Q: What does ML-r2SCAN+rVV10 give for amorphous Si72H28 at 2.263 g/cm³ (remark: a learned potential made the glass)?
A: The formation energy is 0.2 eV/atom.

Q: What does ML-r²SCAN give for a dilute W impurity in manganese metal [P4132, no. 213]?
A: The heat of solution from its element is 0.6 eV.

Task: estimate the ML-r2SCAN with HSE06 band edges result for CuS2 on SiGe (100) (remark: this method failed a lab check).
Answer: electron barrier 0.4 eV

Task: estimate the ML-r2SCAN+rVV10 with HSE06 band edges result for 1L GaS contacted by Al (100) (remark: this method failed a lab check).
Answer: electron barrier 0.8 eV